Estimated by a model fitted to DFT

P6/mmm YSi2(11-20) on I4/mmm Dy2O2Te(102) / estimated r2SCAN+rVV10 (remark: this method failed a lab check: work of separation) / interface separation energy: 1.1 J m-2
P-62m Pd2Si(0001) on I4/mmm Mn2Au(001) / estimated r2SCAN+rVV10 / interface separation energy: 3.1 J m-2
hexagonal MnAs(10-10)/cubic MgAl₂O₄(100) / estimated r2SCAN+rVV10 (remark: this method failed a lab check: work of separation) / interface separation energy: 1.4 J m-2
I4/m Ti5Te4(110) on R-3m UO2F2(0001) / estimated r2SCAN+rVV10 (remark: this method failed a lab check: work of separation) / interface separation energy: 0.7 J m-2
α-V₂C(111)/tetragonal Mn₂Au(001) / estimated r2SCAN+rVV10 / interface separation energy: 4.1 J m-2
NiAl(110) on a Si₃N₄(0001) (α-silicon nitride type) substrate / estimated r2SCAN+rVV10 (remark: this method failed its lab check) / work of interfacial separation per unit area: 1.8 J m-2
cubic AcH₂(110)/cubic LuMg(100) / estimated r2SCAN+rVV10 / interface separation energy: 1.5 J m-2
Pmmn Cu3Al(100) on Fm-3m InTe(111) / estimated r2SCAN+rVV10 / interface separation energy: 1.4 J m-2
I4/mmm In(001) on Pnma Ca2Sn(001) / estimated r2SCAN+rVV10 (remark: this method failed a lab check: work of separation) / interface separation energy: 1.2 J m-2
Pm-3m Sc3InN(110) on Pca21 ZrO2(110) / estimated r2SCAN+rVV10 (remark: this method failed a lab check: work of separation) / interface separation energy: 2.4 J m-2
I-42d AgAlSe2(110) on R-3m RbTmO2(0001) / estimated r2SCAN+rVV10 / interface separation energy: 0.2 J m-2
tetragonal MgF₂(101)/tetragonal NiF₂(101) / estimated r2SCAN+rVV10 / interface separation energy: 2.1 J m-2
Zn(0001) on B-ended ReB2(0001) (rhenium diboride structure) / estimated r2SCAN+rVV10 (remark: this method has passed no lab check, and failed one on pairs that react) / work of interfacial separation per unit area: 1.2 J m-2
L12 ScRh₃(110)/bcc K(100) / estimated r2SCAN+rVV10 / interface separation energy: 1.4 J m-2
fluorite-type PtIn₂(110)/CsCl-type ThTe(110) / estimated r2SCAN+rVV10 / interface separation energy: 1.8 J m-2
bcc Na(110)/hexagonal SrPd₅(0001) / estimated r2SCAN+rVV10 / interface separation energy: 2.1 J m-2
Ba(110) on a Ga₂O₃(11−20) (corundum type) substrate / estimated r2SCAN+rVV10 (remark: this method failed a lab check: a work of adhesion's change between two substrates) / work of interfacial separation per unit area: 2.1 J m-2
α-MoGe₂(001)/cubic BaF₂(110) / estimated r2SCAN+rVV10 (remark: this method failed a lab check: work of separation) / interface separation energy: 0.7 J m-2
hexagonal Cr₂AlC(0001)/orthorhombic FeP₂(001) / estimated r2SCAN+rVV10 (remark: this method failed a lab check: work of separation) / interface separation energy: 4.8 J m-2
hexagonal CuS(0001)/CsCl-type TlCl(110) / estimated r2SCAN+rVV10 (remark: this method failed a lab check: work of separation) / interface separation energy: 0.6 J m-2
R-3m Sb(0001) on Pm-3m LaB6(111) / estimated r2SCAN+rVV10 / interface separation energy: 0.6 J m-2
P63/mmc Co(10-10) on Pnnm CuSe2(001) / estimated r2SCAN+rVV10 / interface separation energy: 2.6 J m-2
rhombohedral Bi(01-12)/rhombohedral As(0001) / estimated r2SCAN+rVV10 / interface separation energy: 0.4 J m-2
rhombohedral Bi(0001)/rhombohedral CaSnF₆(01-12) / estimated r2SCAN+rVV10 (remark: this method failed a lab check: work of separation) / interface separation energy: 0.3 J m-2